Surrogate-model predictions

surrogate r2SCAN+rVV10 gives Fm-3m Au(100) on Pmmn Ag3Sn(001) an ideal work of separation of 2.2 J m-2.
surrogate r2SCAN+rVV10 gives an orthorhombic Ba2ZnAs2 (010)/cubic Rb2O (110) junction an ideal work of separation of 0.66 J m-2.
surrogate r2SCAN+rVV10 gives I-42d CuInSe2(103) on Pnnm OsAs2(010) an ideal work of separation of 1.07 J m-2.
surrogate r2SCAN+rVV10 predicts that P4/mbm Nb3B2(100) on Fm-3m NbC(100) has an ideal work of separation of 4.17 J m-2.
surrogate r2SCAN+rVV10 predicts that an orthorhombic Ru5Si3 (010)/cubic LuS (100) junction has an ideal work of separation of 2.42 J m-2.
surrogate r2SCAN+rVV10 predicts that an orthorhombic Pd3Te2 (110)/orthorhombic CuTe (001) junction has an ideal work of separation of 0.55 J m-2.
surrogate r2SCAN+rVV10 gives a cubic MgAg (110)/monoclinic Pb2O3 (100) junction (remark: this method failed a lab check: work of separation) an ideal work of separation of 2.07 J m-2.
surrogate r2SCAN+rVV10 gives a cubic YB12 (110)/bixbyite Dy2O3 (110) junction (remark: this method failed a lab check: work of separation) an ideal work of separation of 2.66 J m-2.